These calculated values have been blurred a little, so none is exact.

Applied to Ga- or In-site Ge at the In0.25Ga0.75As-on-GaAs(001) interface (areal density 1.56 × 10¹⁴ cm⁻²), approximate HSE06 gives the segregation energy from bulk GaAs as about 0.0 eV.
Within the approximate HSE06 approximation, the Eb (positive = bound) for Fermi energy at the valence band edge for a substitutional titanium impurity at the magnesium site complexed with a substitutional boron impurity at the magnesium site in rock salt magnesium oxide (remark: B_Mg–Ti_Mg can rearrange into a lower defect) takes the value about 0.09 eV.
The valence band offset of the first layer with respect to the second layer obtained with approximate HSE06 + spin-orbit coupling for the MgS–HgZnS (68.75% Hg) heterointerface on GaAs(001) is -1.52 eV.
With the approximate HSE06 functional, the Eb (positive = bound) for Fermi energy at mid-gap for a cadmium monovacancy complexed with a substitutional chlorine impurity at the tellurium site in cubic cadmium telluride works out to 0.98 eV.
Based on approximate HSE06 + spin-orbit coupling, the conduction band offset of the second layer with respect to the first layer for the GaAsSb (68.75% Sb)–InAlAs (50% In) heterointerface on InP(001) is estimated at -0.02 eV.
System: the rock salt-structured KBr(001)–Be(0001) interface (remark: this method failed a lab check: a work of adhesion's change between two substrates); functional: approximate r2SCAN+rVV10; ideal work of separation: about 0.4 J/m².
Within the approximate HSE06 approximation, the ε(0/2−) − Ev for a substitutional magnesium impurity at the titanium site in tetragonal strontium titanate (remark: sensitive to the host's soft mode; the perfect host can distort, which the reference lacks; the host may rearrange around Mg_Ti(0)) takes the value about 0.46 eV.
